Surrogate-model predictions

crystal & method & work of interfacial separation [J m-2] \\
\hline
I4/mmm TiAl3(101) on P4/nmm HfSiS(001) & ML-r2SCAN+rVV10 & 1.3 \\
tetragonal TiGa₃ (001) with a tetragonal Hf₃Ge (100) overlayer & ML-r2SCAN+rVV10 & 3.27 \\